ML estimates for materials that may not exist (not simulated directly)

Ge$_{60}$Ga$_{14}$Te$_{19}$Se$_{7}$ glass by ML-r2SCAN+D3 (remark: a learned potential made the glass) → estimated gap without tail states 1.3 eV
amorphous SiO2/HfO2 with an oxide layer of 75% Ti and 25% Ba by ML-DFT (r2SCAN) (remark: a learned potential made the glass; this method failed a lab check; the HfO2 is largely crystalline) → threshold voltage shift -0.50 V
Au (111) on a bixbyite-structured Sc$_{2}$O$_{3}$ (110) substrate by ML-r2SCAN+rVV10 with HSE06 band edges → n-SBH 3.2 eV
tantalum rhodium silicide Ta$_{3}$RhSi$_{3}$ (Cmcm, #63), (001)-oriented surface by ML-DFT (r2SCAN) → vacuum work function 4.3 eV
MgI$_{2}$ (0001) [P-3m1]/Si (110) [Fd-3m] junction, fit 3 by ML-r2SCAN+rVV10 with HSE06 band edges → valence-band offset (MgI$_{2}$ minus Si) -1.6 eV
crystalline Al3TaN4 on amorphous HfO2 by ML-DFT (r2SCAN) (remark: a learned potential made the glass) → W$_{sep}$ (unrelaxed) 2.9 J m⁻²
ordered Ge$_{0.9}$Si$_{0.1}$ (P2/m, #10), missing Ge atom (v$_{\mathrm{Ge}}$), in the growth limit that most favours this defect by ML-r2SCAN with HSE06 band edges (remark: further charges may be stable) → midgap formation energy 2.6 eV
Mg2Ga2PdPt (Fmm2), (131) surface by ML-RPBE → DFT (RPBE) adsorption energy for H* -0.2 eV